Within ML-r2SCAN+rVV10, Cs₂Cd₃Te₄ (P-3m1) is found to have a shear modulus of 11.0 GPa.
Ca₂Pd₄CuGa₃ (P3m1) was studied in ML-DFT (r2SCAN), where its shear modulus equals 23.7 GPa.
Within ML-DFT (r2SCAN), Sc₃NiAl₂C (Fd-3m) is found to have a shear modulus of 89 GPa.
Within ML-DFT (r2SCAN), Ga₂Ge₅P₁₂Se₆O₂ (C2/m) is found to have a shear modulus of 14.1 GPa.
Within ML-DFT (r2SCAN), Y₁₄Sc₆Fe₉Pt₃ (P3m1) is found to have a shear modulus of 25.7 GPa.
Within ML-DFT (PBEsol), Sc5MgZr4 (P4/mmm) is found to have a shear modulus of 31.3 GPa.
Y3ScS6 (C2/m) was studied in ML-DFT (r2SCAN), where its shear modulus equals 33.9 GPa.
Within ML-DFT (r2SCAN), CdFe₂Te₄ (Pmn2₁) is found to have a shear modulus of 10.6 GPa.
EuCuBi (P6₃/mmc) was studied in ML-r2SCAN+rVV10, where its shear modulus equals 33.8 GPa.
Hf₃Ni₄Bi₂Sb₂ (I-42m) was studied in ML-DFT (r2SCAN), where its shear modulus equals 66 GPa.
Within ML-DFT (r2SCAN), Ca2TaN3 (C2/m) is found to have a shear modulus of 133 GPa.
Within ML-DFT (r2SCAN), Sr₉Si₅O₂₄ (Amm2) is found to have a shear modulus of 37.9 GPa.
Y₁₀Hf₃W₂O₂₇ (C2/m) was studied in ML-r2SCAN+rVV10, where its shear modulus equals 84 GPa.
La₂PdAu₃ (P6₃/mmc) was studied in ML-DFT (r2SCAN), where its shear modulus equals 22.9 GPa.
Within ML-DFT (r2SCAN), Zr₃In₁₆GeN₁₂ (P6₃/mmc) is found to have a shear modulus of 38.1 GPa.
MgPtF (R-3m) was studied in ML-DFT (r2SCAN), where its shear modulus equals 40.0 GPa.
RbZr₃TaFe₄C₁₃ (Amm2) was studied in ML-DFT (r2SCAN), where its shear modulus equals 62 GPa.
Bi₂O₂(TeO₃) (C2) was studied in ML-r2SCAN+rVV10, where its shear modulus equals 26.6 GPa.
Hf₂TiZn₆ (P6/mmm) was studied in ML-DFT (r2SCAN), where its shear modulus equals 79 GPa.
Ga₄CoGe (P4/mcc) was studied in ML-DFT (r2SCAN), where its shear modulus equals 35.4 GPa.
CrIn2GaPd12 (R-3m) was studied in ML-DFT (r2SCAN), where its shear modulus equals 46.2 GPa.
ScRh2La (Fm-3m) was studied in ML-DFT (r2SCAN), where its shear modulus equals 22.5 GPa.
Te₂SiSe₆ (I-42d) was studied in ML-r2SCAN+rVV10, where its shear modulus equals 9.3 GPa.
BaMgPd₂O₆ (P-31m) was studied in ML-DFT (r2SCAN), where its shear modulus equals 38.8 GPa.
La₃CSb (Cmcm) was studied in ML-DFT (r2SCAN), where its shear modulus equals 27.9 GPa.
Within ML-DFT (r2SCAN), Ir₄W₃Al (Im-3m) is found to have a shear modulus of 167 GPa.
Within ML-DFT (r2SCAN), BaHf₆Si₂W₃C₆ (I4/mmm) is found to have a shear modulus of 97 GPa.
Within ML-DFT (r2SCAN), NbPdAs₂ (Pnma) is found to have a shear modulus of 63 GPa.
Within ML-r2SCAN+rVV10, KSn₂LaS₆ (C2/m) is found to have a shear modulus of 15.8 GPa.
RhNaSb (P42/mmc) was studied in ML-DFT (r2SCAN), where its shear modulus equals 25.1 GPa.
Within ML-DFT (r2SCAN), ThTiAu₂PdSn (P3m1) is found to have a shear modulus of 38.0 GPa.
Within ML-r2SCAN+rVV10, Rb₂SnS₃ (C2/m) is found to have a shear modulus of 7.5 GPa.